Estimates for ideal, clean interfaces

Compound; Theory; Remark; Result
P63/mmc InGaO3(10-12) on F-43m ScPtSb(110); surrogate r2SCAN+rVV10; -; work per unit area to separate the interface into two free surfaces 1.56 J m-2
Pm-3n Cr3Si(111) on P-3m1 Sb2Te(0001); surrogate r2SCAN+rVV10; -; work per unit area to separate the interface into two free surfaces 2.61 J m-2
bcc Li(110)/A15 Nb3Au(110) interface; surrogate r2SCAN+rVV10; -; work per unit area to separate the interface into two free surfaces 2.27 J m-2
Pd(001) coating on GeO2(110) (rutile type); surrogate r2SCAN+rVV10; this method failed a lab check: a work of adhesion's change between two substrates; reversible work per unit area to separate the interface into two free surfaces 1.25 J m-2